Surrogate-model predictions

{"compound": "P63/mmc WB2(0001) on Fddd TiGe2(010)", "method": "surrogate r2SCAN+rVV10", "interface separation energy [J/m^2]": 4.17}